Estimates, from a fitted model

# ML-estimated Debye temperature θ_D [kelvin]; ML-estimated Young's modulus [GPa]
Ti3Si2 590, 250
Mg2S4Si 420, 80
Ti5CuSb2.7Al0.3 350, 160
cubic ZrMgB2O2 [F-43m, No. 216] 750, 300
Y2P6Pt3S21 220, 38
tetragonal CsAlC [P4/nmm, No. 129] 250, 56
SrGa0.3Al0.7Ge 280, 80
HgSeS 170, 43
Rb4Mg3Ge7B6O28 450, 100
TaCo0.4Pd1.6 320, 240
Ta2V2.87Si1.13 390, 260
Gd0.8Sm0.2Fe4P12 630, 270
Na2SrAs4 240, 43
cadmium germanium nitride (CdGeN2) 460, 190
Mn0.2417P0.5437Fe0.1813Ga0.3333 400, 140
Co0.97Sn0.03 440, 200